Estimates, from a fitted model

# ML-estimated melting temperature [kelvin]; ML-estimated thermal conductivity [W/(m K)]; ML-estimated average volume per atom [Å³]; ML-estimated Debye temperature [kelvin]; ML-estimated bulk modulus B [GPa]
CrCdCuTe3: 1100 1.24 25.6 180 46.9
LuBr3: 1200 1.48 33.2 136 17.7
K6Cs6Sb3As: 870 0.498 41.7 135 14.9
AgBiTa2Se6 (R-3): 1300 0.92 23.9 177 57
Ag3PS3: 850 0.370 20.6 153 33.6
In2Y: 1500 16.1 25.2 230 63
PbTm3LaS7: 1700 0.83 23.1 260 72
Ti3Hg3I2O8: 1200 1.27 17.16 224 62
iron(III) iodide: 620 1.11 35.6 120 12.8
Sn20Ba31 (I4/mcm): 1300 0.78 42.3 155 24.3
Sn2LiI5: 600 0.392 36.2 127 16.4
V2Se: 1900 6.9 15.15 389 108
SCuMoO6: 820 2.10 12.84 316 43.5
ReY2Cl10: 680 1.02 27.1 177 16.6
Re0.93W0.07: 3200 33.2 14.73 396 371
Sr5Te3O14: 1900 1.92 13.61 400 106
Cd4Be2CsSi2As7: 1200 1.44 22.8 249 50.0
In9Nb26Li8 (P4/mbm): 1500 19.8 17.93 304 129
ErRb3Br6 (Fm-3m): 1000 0.69 39.1 128 13.6
Pd6Si5: 1300 17.0 14.41 328 166
NiAg2Si5O12: 1300 1.97 12.84 415 83
BeKAsO4: 1400 4.00 13.60 439 52
HfSi2Ag2: 1500 20.6 16.62 319 126
Co2Fe3Te3O16: 1400 7.8 10.76 535 182
Sc20N33: 2000 10.7 11.00 695 174
ZnGe: 530 28.5 18.66 308 66
Tm0.85In0.15S: 1900 9.4 22.2 254 76
GeB3: 1600 35.1 10.70 797 141
OsMn: 2300 42.8 13.18 413 262
La2SeCl4 (R-3m): 1200 1.15 26.5 229 44.5
Cu5Ge2Te7: 920 4.41 26.0 220 55
TiSn: 1600 4.42 20.3 321 101